Estimates only: a machine-learned model predicted what each named method would give, and no value below is a calculation or measurement. Some random noise has been added.

Note on Zn(0001) on Ti-ended Ti2AlC(0001) (211 MAX structure) with B impurities at 3.5e14 cm⁻² trapped beneath the film (remark: not checked against measurements): work of separation with ML-estimated r2SCAN is 3.1 J/m².
Modelling Cr(110)/Sn-ended Zr2SnC(0001) (211 MAX structure) with O at a coverage of 0.75 ML between film and substrate (remark: this method has passed no lab check, and failed one on pairs that react) with ML-estimated r2SCAN+rVV10, one finds that the relaxed film-substrate work of separation is 1.0 J/m².
Question: For one O atom in an interstitial position at the Yb/Si(111) interface (remark: an idealized interface), what is the interfacial segregation energy in ML-estimated r2SCAN? Answer: -1.8 eV.
Evaluating the relaxed work of adhesion for Ni(111)/TiO2(101) (rutile structure) with 10.7 O atoms per square nanometre between film and substrate (remark: this method failed a lab check: a work of adhesion's change between two substrates) with ML-estimated r2SCAN+rVV10 gives about 0.49 J/m².
Going by ML-estimated r2SCAN, the best-site segregation energy for interstitial vanadium sitting between the HfZn2 film and the Si(001) surface (remark: an idealized interface) should be -2.7 eV.
Estimated interfacial segregation energy (energy at the preferred interface site, taking the semiconductor interior as zero) for the Co_i defect where NiGa meets Si(001) (remark: an idealized interface) (ML-estimated r2SCAN): -1.9 eV.
Here the segregation energy per atom (most stable interface position minus a position inside the semiconductor) for interstitial Pd at the buried interface of Cd (hcp)-covered Si(110) (remark: an idealized interface) is given by ML-estimated r2SCAN as -1.83 eV.
Next is Sb(0001)/La2O3(0001) (A-type sesquioxide structure) with B at 1.43 monolayer coverage between film and substrate (remark: this method failed a lab check: a work of adhesion's change between two substrates), where ML-estimated r2SCAN+rVV10 puts the relaxed work of separation (impurity left on the energetically preferred surface) at about 0.5 J/m2.
System: a film of Sb(0001) on CuAl2-type W2B(101) with F at an areal density of 9.9 nm^-2 at the interface (remark: not checked against measurements); functional: ML-estimated r2SCAN; relaxed separation energy per unit area: 0.1 J/m2.
The association energy (energy released on pairing, with all species neutral) obtained with ML-estimated HSE06 for WS2 (P63/mmc) containing substitutional As on the W site and Re occupying one W site as nearest neighbours is 0.9 eV.
The work of separation after relaxation that ML-estimated r2SCAN+rVV10 assigns to the TiAl(101)/CaZrO3(001) (orthorhombic perovskite structure) interface with F at a coverage of 0.14 ML (remark: this method failed a lab check: a work of adhesion's change between two substrates) is 1.85 J/m2.
Note on Ba(110) bonded to Zr-ended aluminium diboride-type ZrB2(0001) with an amount of F equivalent to 1.67 ML in between (remark: this method has passed no lab check, and failed one on pairs that react): work of adhesion (energy per area to part the interface into relaxed surfaces, leaving the impurity where the energy is lower) with ML-estimated r2SCAN+rVV10 is 1.0 J/m2.
Checked the ML-estimated r2SCAN film-substrate work of separation (including relaxation, with the impurity remaining on the surface where it is more stable) for the Ga(010)/molybdenum disilicide-type WSi2(101) interface with 1.12 ML of Cl (remark: not checked against measurements) and got about 0.5 J/m².
The short answer is that the ML-estimated r2SCAN work of adhesion (energy per area to part the interface into relaxed surfaces, leaving the impurity where the energy is lower) for an interface holding 12.1 C atoms per square nanometre between Pt(001) and scheelite-type SrMoO4(112) (remark: not checked against measurements) is 0.3 J/m2.
The binding energy (drop in energy from two distant neutral defects to one neutral pair) obtained with ML-estimated HSE06 for a single B interstitial trapped at a vacancy left by a missing Hf atom in HfO2 (P21/c) is 9.90 eV.
